compound & symmetry & functional & mean linear thermal expansion at 300 K by r2SCAN [10⁻⁶/K] \\
\hline
ScInCO & P6$_3$mc, hexagonal & ML-r2SCAN, quasi-harmonic to first order & 7.6 \\